{"compound": "orthorhombic ordered Hf0.5Zr0.5V2", "space_group": "F222, #22", "method": "ML-r²SCAN", "d(log moment)/d(log volume)": 4.0}
{"compound": "V5BiNi4", "space_group": "P4/mmm", "method": "ML-r²SCAN", "d(log moment)/d(log volume)": 4.5}
{"compound": "Zr2Cu3Sn2", "space_group": "R3m", "method": "ML-r²SCAN", "d(log moment)/d(log volume)": 1.3}
{"compound": "trigonal WCrYO6", "space_group": "P-31c, #163", "method": "ML-r2SCAN+U", "d(log moment)/d(log volume)": 0.1}
{"compound": "Mo3P4", "space_group": "C2/m", "method": "ML-r²SCAN", "d(log moment)/d(log volume)": 4.7}
{"compound": "triclinic Cs18RuRh3Bi6", "space_group": "P1, #1", "method": "ML-r²SCAN", "d(log moment)/d(log volume)": 0.7}
{"compound": "orthorhombic Cu2Rh4MnCr", "space_group": "Cmcm, #63", "method": "ML-r²SCAN", "d(log moment)/d(log volume)": 1.0}
{"compound": "tetragonal CoNiKF6", "space_group": "P4_2nm, #102", "method": "ML-r2SCAN+U", "d(log moment)/d(log volume)": 0.0}
{"compound": "Os5B6", "space_group": "Cmmm", "method": "ML-r²SCAN", "d(log moment)/d(log volume)": 4.8}
{"compound": "rhombohedral PbCr2SrO6", "space_group": "R3, #146", "method": "ML-r2SCAN+U", "d(log moment)/d(log volume)": 0.3}
{"compound": "Fe2NiAg9Pd9O24", "space_group": "C2", "method": "ML-r2SCAN+U", "d(log moment)/d(log volume)": 0.1}
{"compound": "rhombohedral Ti3Cu4O8", "space_group": "R32, #155", "method": "ML-r2SCAN+U", "d(log moment)/d(log volume)": 0.2}
{"compound": "tetragonal RuFe3Ca4O12", "space_group": "P4/mmm, #123", "method": "ML-r2SCAN+U", "d(log moment)/d(log volume)": 0.3}
{"compound": "monoclinic Ir3Ba4O10", "space_group": "C2/m, #12", "method": "ML-r2SCAN+U", "d(log moment)/d(log volume)": 0.7}
{"compound": "monoclinic Zn3Fe2Y4", "space_group": "P2/m, #10", "method": "ML-r²SCAN", "d(log moment)/d(log volume)": 0.8}
{"compound": "tetragonal RhCuGa7Ho5La2", "space_group": "I-4m2, #119", "method": "ML-r²SCAN", "remark": "4f moments left out", "d(log moment)/d(log volume)": 1.1}
{"compound": "triclinic YbSb3Ni4O12", "space_group": "P1, #1", "method": "ML-r2SCAN+U", "d(log moment)/d(log volume)": 0.1}
{"compound": "Ba8Ca6Ni", "space_group": "R-3", "method": "ML-r²SCAN", "d(log moment)/d(log volume)": 0.3}
{"compound": "rhombohedral Pt3Pd2Co10Zn3Be3", "space_group": "R-3m, #166", "method": "ML-r²SCAN", "d(log moment)/d(log volume)": 0.6}
{"compound": "Sc6NiRh2", "space_group": "Fmmm", "method": "ML-r²SCAN", "d(log moment)/d(log volume)": 0.1}
{"compound": "V8AlGe2", "space_group": "C2/m", "method": "ML-r²SCAN", "d(log moment)/d(log volume)": 6.0}
{"compound": "L12 Ir3V", "method": "ML-r²SCAN", "d(log moment)/d(log volume)": 7.1}
{"compound": "monoclinic Sn3GdAs2", "space_group": "C2/m, #12", "method": "ML-r²SCAN", "d(log moment)/d(log volume)": 0.0}
{"compound": "tetragonal MoAlBa2O6", "space_group": "I4/mmm, #139", "method": "ML-r2SCAN+U", "d(log moment)/d(log volume)": 0.5}
{"compound": "orthorhombic W5V5Ge6", "space_group": "Amm2, #38", "method": "ML-r²SCAN", "d(log moment)/d(log volume)": 7.1}
{"compound": "TbMn4Fe8", "space_group": "Fmm2", "method": "ML-r²SCAN", "remark": "4f moments left out", "d(log moment)/d(log volume)": 0.8}
{"compound": "Cd2NiVF7", "space_group": "Imma", "method": "ML-r2SCAN+U", "d(log moment)/d(log volume)": 0.0}
{"compound": "tetragonal IrPd2O6", "space_group": "P4_2/mnm, #136", "method": "ML-r²SCAN", "d(log moment)/d(log volume)": 2.5}
{"compound": "La14Al2Zn9Ga3Co8", "space_group": "Pm", "method": "ML-r²SCAN", "d(log moment)/d(log volume)": 2.3}
{"compound": "hexagonal Ru12Nb2Ge7", "space_group": "P-6, #174", "method": "ML-r²SCAN", "d(log moment)/d(log volume)": 5.5}
{"compound": "rhombohedral Cu3La2Sr3O11", "space_group": "R-3m, #166", "method": "ML-r²SCAN", "d(log moment)/d(log volume)": 0.8}